Values estimated by a neural network for possibly hypothetical materials

When SrLa<sub>4</sub>Ga<sub>5</sub> (space group P4/mmm) is calculated with ML-r2SCAN meta-GGA, the predicted band gap E<sub>g</sub> is 0.00 eV.

When S<sub>6</sub>CoTe<sub>5</sub> (space group C2/m) is calculated with ML-r2SCAN+rVV10, the bulk modulus B<sub>0</sub> is 30.2 GPa.

We ran ML-r2SCAN meta-GGA on a (10-1) slab of BaSbSe<sub>2</sub>S (space group P2<sub>1</sub>/c) and found that its surface formation energy is 0.24 J/m².

When Sn<sub>3</sub>Se<sub>4</sub>S<sub>2</sub> (space group Ibam) is calculated with ML-r2SCAN+rVV10, the isotopically pure average lattice thermal conductivity at room temperature (r2SCAN, BTE) is 1.59 W/(m·K).

When a Ca<sub>3</sub>Lu gate electrode on a-HfO<sub>2</sub> is calculated with ML-r2SCAN meta-GGA (remark: a learned potential made the glass), the W<sub>sep</sub> (unrelaxed) is 3.21 J/m².

We ran ML-r2SCAN+rVV10 on a (0001) slab of Mg<sub>3</sub>Sc (space group R-3m) and found that its WF is 3.77 eV.

We ran ML-r2SCAN+rVV10 with HSE06 band edges on P21/c SrBiO3(011) on P-3m1 SnS2(0001) and found that its VBO (SrBiO<sub>3</sub> relative to SnS<sub>2</sub>) is 1.64 eV.

We ran ML-r2SCAN+rVV10 on Sn<sub>0.51</sub>Ge<sub>0.26</sub>In<sub>0.23</sub>O<sub>1.885</sub> glass (remark: a learned potential made the glass) and found that its formation energy per atom (E<sub>form</sub>) is -1.74 eV atom⁻¹.

When MgBeC (space group P6<sub>3</sub>/mmc) is calculated with ML-HSE06 hybrid DFT, the predicted band gap E<sub>g</sub> is 1.40 eV.

We ran ML-r2SCAN+rVV10 on bilayer Ta2MoBr6 (remark: this method failed a lab check) and found that its work of adhesion is 0.243 J/m².

We ran ML-r2SCAN meta-GGA on a neutral N vacancy in ZrTi2Nb12N2 (space group P3m1) (N-rich) and found that its E<sub>form</sub> is 3.91 eV.

We ran ML-r2SCAN meta-GGA on Ba3Sr2Mg3 (space group Immm) and found that its modulus of rigidity (G) is 9.1 GPa.

When dilute boron at a substitutional site (B<sub>P</sub>) in P (phosphorus) (space group Cmce) is calculated with ML-r2SCAN+rVV10, the solution energy relative to the elemental solute is 0.88 eV.

When ordered TiPtSn<sub>0.5</sub>Si<sub>0.5</sub> (space group Pm) is calculated with ML-r2SCAN+rVV10, the modulus of rigidity (G) is 69 GPa.

We ran ML-r2SCAN meta-GGA on a neutral sulfur vacancy (V<sub>S</sub>) in BaIn<sub>3</sub>Te<sub>4</sub>S<sub>4</sub> (space group P-1) (S-rich) and found that its E<sub>form</sub> is 1.31 eV.

We ran ML-r2SCAN meta-GGA on CH<sub>2</sub>O<sub>2</sub>F<sub>2</sub> (space group C2/c) and found that its hole effective mass m<sub>h</sub>* is 12.7 m_e.

We ran ML-HSE06+SOC on the InAlSb (In content 62.5%)/CdMgTe (Cd content 6.25%) heterojunction grown on CdSe<sub>0.3125</sub>Te<sub>0.6875</sub>(001) (remark: this method failed a lab check) and found that its VBO (In<sub>0.625</sub>Al<sub>0.375</sub>Sb relative to Cd<sub>0.0625</sub>Mg<sub>0.9375</sub>Te) is 1.33 eV.

We ran ML-r2SCAN with HSE06 band edges on the H-terminated diamond (111)–YNi interface (remark: this method failed a lab check) and found that its n-type Schottky barrier height is 3.34 eV.

When Sc<sub>3</sub>Pd<sub>2</sub>Al<sub>4</sub> (space group C2/c) is calculated with ML-r2SCAN meta-GGA, the plasma energy is 2.78 eV.

We ran ML-r2SCAN+rVV10 on Rh (111)/ML SnO and found that its W<sub>ad</sub> (unrelaxed) is 2.33 J/m².

We ran ML-r2SCAN meta-GGA on In2Cu3Re2Ni3B4 (space group Cmm2) and found that its bulk modulus B<sub>0</sub> is 189 GPa.

When Tl (0001)/ML MoSSe (Se side down) is calculated with ML-r2SCAN+rVV10 with HSE06 band edges (remark: this method failed a lab check), the n-type Schottky barrier height is 0.45 eV.

When Ba<sub>2</sub>CdZrS<sub>5</sub> (space group Cmc2<sub>1</sub>) is calculated with ML-HSE06 hybrid DFT, the high-frequency relative permittivity is 5.77.

When In3Ga2P5 (space group P212121) is calculated with ML-r2SCAN+rVV10, the ΔH<sub>f</sub> is -0.40 eV atom⁻¹.